crystal  symmetry  functional  predicted band gap [eV]
Sr2GaRhO5  Cmc21  ML-DFT-HSE06  3.07
KVO(P₂O₇)  No. 14  ML-GW (G₀W₀@r2SCAN)  4.54
Ag₂ZnF₄  No. 55  ML-DFT-HSE06  2.72
Zr₄AgSe₂  No. 186  ML-DFT-HSE06  0.00
C12H12N2  P-1  ML-DFT-HSE06  3.63
Rb₂GeCl₄  No. 18  ML-DFT-HSE06  4.48
Hf₂ZrO₆  No. 14  ML-DFT-HSE06  5.57
CsLiOs₂O₈  No. 12  ML-DFT-HSE06  1.30
K4ZnO3  P-1  ML-DFT-HSE06  3.07
C₅H₃CdP₅O₂  No. 14  ML-DFT-HSE06  3.58
RbYBeZnGa₂Se₇  No. 6  ML-DFT-HSE06  2.20
Au₃In₂Bi  No. 63  ML-DFT-HSE06  0.00
Na₂LiCuF₆  No. 14  ML-DFT-HSE06  4.07
Ce₇Ga₅Fe₇Ge₂C₁₄  No. 1  ML-DFT-HSE06  0.00
KLi10Al11O22  Cm  ML-DFT-HSE06  5.81
Ba₆Si₄GePb₃Se₂  No. 46  ML-DFT-HSE06  0.91
AlGa₁₀BSb₁₀As₂  No. 25  ML-DFT-HSE06  0.66
Mg₂AgGa₂  No. 127  ML-DFT-HSE06  0.00
Li2MgGeTe4  Pmn21  ML-G0W0 with spin-orbit coupling  2.13
Na₄Li₂PtAs₄  No. 128  ML-DFT-HSE06  0.09
MgZnMoN  No. 146  ML-DFT-HSE06  0.00
Y₁₆S₇OF₃₂  No. 5  ML-GW (G₀W₀@r2SCAN)  5.44
MgZn₂N₂  No. 4  ML-DFT-HSE06  1.52
Li₂Mg₆(CO₃)₇  No. 147  ML-DFT-HSE06  7.09